Rough figures, taken from calculations and perturbed at random.

Based on approximate HSE06, the Eb ((S_O-Hᵢ)⁵⁺ from S_O⁴⁺ + Hᵢ⁺, isolated defects minus complex) for the (S_O + Hᵢ) complex in monoclinic HfO₂ (P2₁/c) (remark: S_O–H_i(+5) may not be converged; a level of S_O–H_i may be missing) is estimated at -0.3 eV.
The approximate r2SCAN+rVV10 with HSE06 band edges conduction band lineup (Mo₀.₂₅W₀.₇₅Se₂ measured from MoSeTe) for Mo0.25W0.75Se2 on MoSeTe is about -0.21 eV.
Entry for diffusion of the Pt_Al-V_Al complex in Al: approximate r2SCAN 3D migration energy barrier Em = about 1.14 eV.
The approximate r2SCAN functional places the Eb ((B_Si-Kᵢ)⁺ from B_Si⁰ + Kᵢ⁺, isolated defects minus complex) for the (B_Si + Kᵢ) complex in quartz (SiO₂) (P3₂21) at 0.1 eV.
Evaluating the upper bound to the energy barrier for migration in three dimensions for interstitial Cr diffusion in monoclinic ZrO₂ (P2₁/c, +3 charge state, unpaired electrons: 3) with approximate r2SCAN gives 2.53 eV.
In the approximate HSE06 description of Si₀.₅Ge₀.₅ on (001) Si with B substitution for either Ge or Si at the interface (1.69×10¹⁴/cm²) (remark: the alloy is an ordered stand-in), the energy change on moving the impurity from the main interface site to the Si site in the first atomic layer of Si₀.₅Ge₀.₅ is 0.0 eV.
The relative energy of the most stable configuration found at 4.41 Å separation (q = 0, closest pair set to zero) that approximate r2SCAN assigns to the (F_O + K_Sn) complex in alpha-SnO is about 0.36 eV.
Approximate HSE06 puts the Eb (neutral pair from neutral constituents, isolated defects minus complex) for the (Si_C + V_C) complex in 4H-SiC (remark: Si_C–v_C can rearrange into a lower defect) at about 1.34 eV.
The predicted Eb (neutral pair from neutral constituents, isolated defects minus complex) for the (As_N + C_Ga) complex in GaN (remark: As_N–C_Ga(+1) can rearrange into a lower defect; As_N–C_Ga can rearrange into a lower defect), using approximate HSE06, is about 1.66 eV.
Applied to diffusion of the Pt_Al-V_Al complex in Al, approximate r2SCAN gives the diffusion activation energy as 2.0 eV.
The value we adopt for the approximate r2SCAN unrelaxed interfacial separation energy per unit area of W3Ti on amorphous HfSiO4 (remark: a learned potential made the glass) is 2.24 J/m2.
If approximate r2SCAN is used for indium substituted for germanium or silicon at the interface of Ge grown on Si(001) (1.69×10¹⁴/cm²), the resulting E(impurity at interface) − E(impurity in bulk Ge) is about 0.08 eV.
Based on approximate HSE06, the Eb (neutral pair from neutral constituents, isolated defects minus complex) for the (Al_Zn + In_Zn) complex in ZnSe is estimated at about 0.53 eV.
